| crystal | theory | unrelaxed work of adhesion [J m-2] |
|---|---|---|
| ML Sb₂Te₃/Cu₃Au(111) | ML-r2SCAN+rVV10 | 1.0 |
| ML TiS₃/IrO₂(110) | ML-r2SCAN+rVV10 | 1.4 |
| ML WSi₂N₄/AuAl₂(111) | ML-r2SCAN+rVV10 | 0.3 |
| monolayer MoSi2N4 on Ir(111) | ML-r2SCAN+rVV10 | 0.5 |